Estimated by a model fitted to DFT

formula, symmetry, system, functional, migration barrier [eV]
rhombohedral LaAlO3 (lanthanum aluminate), "R-3c, no. 167", "interstitial N (N_i) diffusion, rhombohedral, q=+3", ML-r2SCAN, 0.95